{"compound": "a-Si0.88Mg0.12O1.88", "method": "an ML model of a learned potential", "specific mass [g cm⁻³]": 2.24}
{"compound": "amorphous silicon tantalum oxynitride (Ta/(Si+Ta) = 0.46, N/(N+O) = 0.4)", "method": "an ML model of a learned potential", "specific mass [g cm⁻³]": 5.18}
{"compound": "amorphous La53As47 oxynitride with 37% N", "method": "an ML model of a learned potential", "specific mass [g cm⁻³]": 5.42}
{"compound": "a-Te0.5Ge0.34Se0.07Si0.06Ga0.03", "method": "an ML model of a learned potential", "specific mass [g cm⁻³]": 5.04}
{"compound": "a-Si0.45Mg0.41Al0.14O1.52", "method": "an ML model of a learned potential", "specific mass [g cm⁻³]": 2.61}
{"compound": "a-S0.89Ge0.07Si0.04", "method": "an ML model of a learned potential", "specific mass [g cm⁻³]": 2.01}
{"compound": "a-Se0.64Si0.36", "method": "an ML model of a learned potential", "specific mass [g cm⁻³]": 3.00}
{"compound": "a-La0.75Te0.25O1.63", "method": "an ML model of a learned potential", "specific mass [g cm⁻³]": 5.65}
{"compound": "a-Al0.77Sc0.14Si0.09O1.54", "method": "an ML model of a learned potential", "specific mass [g cm⁻³]": 3.00}
{"compound": "a-S0.63Sb0.15Se0.15As0.07", "method": "an ML model of a learned potential", "specific mass [g cm⁻³]": 3.34}
{"compound": "a-Se0.63Sb0.37", "method": "an ML model of a learned potential", "specific mass [g cm⁻³]": 5.19}
{"compound": "amorphous silicon titanium lanthanum oxynitride (Ti/(Si+Ti+La) = 0.34, La/(Si+Ti+La) = 0.16, N/(N+O) = 0.21)", "method": "an ML model of a learned potential", "specific mass [g cm⁻³]": 3.79}